Machine-learning estimates, not calculations

[ML-r2SCAN+rVV10] Pnma NiGe(001) grown on I41/amd YPO4(100) (remark: this method failed a lab check: work of separation): interfacial work of separation = 0.5 J/m^2
[ML-r2SCAN+rVV10] P63/mmc Os(0001) grown on Pm-3m Ba3SnO(110): interfacial work of separation = 1.3 J/m^2
[ML-r2SCAN+rVV10] P6/mmm MgB2(0001) grown on P-6m2 WC(10-10): interfacial work of separation = 4.5 J/m^2
[ML-r2SCAN+rVV10] Al(111) deposited on orthorhombic perovskite-structured LaInO3(100) (remark: this method failed a lab check: a work of adhesion's change between two substrates): interfacial work of separation = 1.6 J/m^2